Estimates for ideal, clean interfaces

At the surrogate r2SCAN+rVV10 level, NiF2(100) (P4_2/mnm) covered by BaZnOS(110) (Cmcm) shows a work of separation of 1.05 J/m². According to surrogate r2SCAN+rVV10, TaN(100) (Fm-3m) covered by AuZn(110) (Pm-3m) has a work of separation of 2.06 J/m². According to surrogate r2SCAN+rVV10, SnSe(010) (Cmcm) covered by Fe(110) (Im-3m) (remark: this method failed a lab check: work of separation) has a work of separation of 1.65 J/m². At the surrogate r2SCAN+rVV10 level, BaF2(110) (Fm-3m) covered by SnS(100) (Pnma) shows a work of separation of 0.36 J/m². At the surrogate r2SCAN+rVV10 level, P4/mmm NbIr(110) on I41/amd YSi2(001) shows a work of separation of 5.2 J/m². At the surrogate r2SCAN+rVV10 level, Ge(110) (Fd-3m) covered by LaCuOS(102) (P4/nmm) shows a work of separation of 1.15 J/m². At the surrogate r2SCAN+rVV10 level, Cu(100) (Fm-3m) covered by Ba3SnO(100) (Pm-3m) shows a work of separation of 1.75 J/m². According to surrogate r2SCAN+rVV10, Im-3m Ta(100) on C2/c BiVO4(010) (remark: this method failed a lab check: work of separation) has a work of separation of 2.79 J/m².